{"compound": "Ca5Sb3O12", "space_group": "P-62m", "system": "neutral point defect V_Ca, calcium chemical potential at its upper limit", "method": "ML-r²SCAN", "ΔM_net [μB]": -0.02}
{"compound": "Nb3CdP3S13", "space_group": "P42nm", "system": "neutral Nb vacancy, Nb-rich", "method": "ML-r²SCAN+rVV10", "ΔM_net [μB]": 1.05}
{"compound": "ScY3Se6", "space_group": "R-3", "system": "neutral point defect V_Se, selenium chemical potential at its upper limit", "method": "ML-r²SCAN", "ΔM_net [μB]": -0.01}
{"compound": "ordered Mg0.3Cd0.45Hg0.25S", "space_group": "P-1", "system": "neutral point defect V_Cd, cadmium chemical potential at its upper limit", "method": "ML-r²SCAN", "ΔM_net [μB]": 0.00}
{"compound": "Lu2Si3O3N4", "space_group": "Ima2", "system": "neutral point defect V_N, nitrogen chemical potential at its upper limit", "method": "ML-r²SCAN", "ΔM_net [μB]": 1.04}
{"compound": "Al2Pd4SrEr", "space_group": "Cmcm", "system": "neutral point defect V_Pd, palladium chemical potential at its upper limit", "method": "ML-r²SCAN", "remark": "4f moments left out", "ΔM_net [μB]": 0.00}
{"compound": "Mn2Be9Re", "space_group": "F-43m", "system": "neutral Re vacancy, Re-rich", "method": "ML-r²SCAN", "ΔM_net [μB]": 0.79}
{"compound": "Sc5GeB2", "space_group": "I4/mcm", "system": "neutral point defect V_Ge, germanium chemical potential at its upper limit", "method": "ML-r²SCAN", "ΔM_net [μB]": 0.01}
{"compound": "Ca2C", "space_group": "R-3m", "system": "neutral point defect V_Ca, calcium chemical potential at its upper limit", "method": "ML-r²SCAN+rVV10", "ΔM_net [μB]": 0.03}
{"compound": "Pd5Ni2", "space_group": "I4/mmm", "system": "neutral point defect V_Pd, palladium chemical potential at its upper limit", "method": "ML-r²SCAN", "ΔM_net [μB]": -0.39}
{"compound": "Pd3Li", "space_group": "P-6m2", "system": "neutral Li vacancy, Li-rich", "method": "ML-r²SCAN", "ΔM_net [μB]": 0.01}
{"compound": "Mg3Ta4Sb2O18", "space_group": "P-1", "system": "neutral O vacancy, O-rich", "method": "ML-r²SCAN", "ΔM_net [μB]": 0.01}
{"compound": "Pt3GaCd3Mg2", "space_group": "Pm-3m", "system": "neutral point defect V_Pt, platinum chemical potential at its upper limit", "method": "ML-r²SCAN", "ΔM_net [μB]": 0.00}
{"compound": "GaF3", "space_group": "Cmcm", "system": "neutral Ga vacancy, Ga-rich", "method": "ML-r²SCAN", "ΔM_net [μB]": 1.39}
{"compound": "LaCo3Ge2", "space_group": "P6/mmm", "system": "neutral Ge vacancy, Ge-rich", "method": "ML-r²SCAN", "ΔM_net [μB]": 0.06}
{"compound": "ordered Ba0.5Ca0.5SnO3", "space_group": "Pmn21", "system": "neutral point defect V_Ca, calcium chemical potential at its upper limit", "method": "ML-r²SCAN", "ΔM_net [μB]": 1.84}